Throughout this document, values are a machine-learned model's estimates of what the named functional would produce, not calculations or measurements. Some random noise has been added.

In ML-estimated r2SCAN, the dopant segregation energy associated with the N_Ge substitutional defect at the interface of Ge(111) with an overlayer of VSn2 (remark: an idealized interface) is -2.94 eV.
The entry for Bi substituting for Ge located at the Ge(001)/Y3Si5 boundary (remark: an idealized interface) records the ML-estimated r2SCAN interface segregation energy (lowest-energy interface site minus semiconductor bulk site) as -1.74 eV.
Note on interstitial Cl where amorphous Al0.8Y0.2O1.5 meets Ge(001) (remark: an idealized interface; a learned potential made the glass): segregation energy (dopant energy at the best interface site minus that inside the semiconductor) with ML-estimated r2SCAN is -3.86 eV.
The ML-estimated r2SCAN result for the interface segregation energy (referenced to the dopant inside the semiconductor, negative if the best interface site attracts it) of Pt at an interstitial site at the buried interface of Ni3Ge (Cu3Au type)-covered Si(111) (remark: an idealized interface) is -1.8 eV.
System: Mn at an interstitial site at the interface that Ge(110) forms with ZrGe2 (remark: an idealized interface); functional: ML-estimated r2SCAN; interface segregation energy: about -2.1 eV.
Q: What is the ML-estimated r2SCAN segregation energy (minimum dopant energy over interface sites minus its energy within the semiconductor) for one C atom in place of a host Si atom at the buried interface of Pt-covered SiGe(110) (remark: an idealized interface)? A: -0.8 eV.
What does ML-estimated r2SCAN give for the dopant segregation energy (positive if the dopant prefers the semiconductor interior to every interface site) of an interface between Gd3Si5 (AlB2 type with ordered vacancies) and Ge(110) containing Sn on a host lattice site (remark: an idealized interface)? -0.60 eV.
As for Ni at an interstitial site at the interface of Y5Ge3 on Si(001) (remark: an idealized interface), the segregation energy (negative when the best interface site is more stable than a site inside the semiconductor) with ML-estimated r2SCAN comes out at about -1.3 eV.
As for the N_i defect placed at the amorphous Al0.6Nd0.4O1.5-on-Si(001) interface (remark: an idealized interface; a learned potential made the glass), the segregation energy per atom (most stable interface position minus a position inside the semiconductor) with ML-estimated r2SCAN comes out at about -1.60 eV.
The value we adopt for the ML-estimated r2SCAN segregation energy (best interface site versus semiconductor bulk, negative values favour pile-up) of substitutional Al at the SiGe(110) face beneath a layer of La3In (remark: an idealized interface) is -0.9 eV.
Estimated dopant segregation energy for the Sr5Si3/SiGe(001) heterointerface hosting an interstitial Pt atom (remark: an idealized interface) (ML-estimated r2SCAN): -2.1 eV.
The ML-estimated r2SCAN number for the segregation energy (dopant energy at the best interface site minus that inside the semiconductor) of a single W interstitial at the buried interface of SrSi-covered Si(110) (remark: an idealized interface) is -1.27 eV.
ML-estimated r2SCAN segregation energy (dopant energy at the best interface site minus that inside the semiconductor) for the W_i defect at the interface between ZrW2 and Si(111) (remark: an idealized interface): -2.0 eV.
In the case of the Ta interstitial at the buried interface of Zr3Ga2-covered Si(001) (remark: an idealized interface), the bulk-to-interface segregation energy from ML-estimated r2SCAN is about -1.8 eV.
What does ML-estimated r2SCAN give for the best-site segregation energy (interface minus semiconductor interior) of N occupying one Si site at the ZrMo2/Si(001) interface (remark: an idealized interface)? -3.49 eV.
If you need the segregation energy (final minus initial energy as the dopant leaves the semiconductor interior for the best interface site) for an extra Hf atom between lattice sites at the interface that SiGe(110) forms with Sc3Si5 (remark: an idealized interface), ML-estimated r2SCAN gives -2.72 eV.
For a single S atom replacing Si placed at the Pt3In-on-Si(001) interface (remark: an idealized interface), the ML-estimated r2SCAN interface segregation energy (lowest-energy interface site minus semiconductor bulk site) is -2.1 eV.
For HfGe2 on Ge(001) with Be occupying one Ge site at the interface (remark: an idealized interface), the dopant segregation energy (best interface site relative to the semiconductor interior, negative if the interface is preferred) expected from ML-estimated r2SCAN is about -1.18 eV.
